Neural-network predictions (not simulated directly)

Calculations on a substitutional F impurity at the S site in aktashite (Hg3Cu6As4S12) with ML-r2SCAN with HSE06 band edges (remark: further charges may be stable) yield a (0/1−) thermodynamic transition level above the valence band edge of 0.69 eV.

With ML-r2SCAN with HSE06 band edges, we obtain for a substitutional Zr impurity at the Er site in xenotime ErPO4 (remark: further charges may be stable; 4f levels left out) a (1+/0) thermodynamic transition level above the valence band edge of 5.18 eV.

With ML-r2SCAN, we obtain for CaZnBi2I2O12 [Pnma] an effective hole mass of 2.63 mₑ.

With ML-r2SCAN+rVV10, we obtain for rhombohedral SrNiF6(10-10)/D022 NbGa3(112) (remark: this method failed a lab check) a work of separation of 2.47 J/m².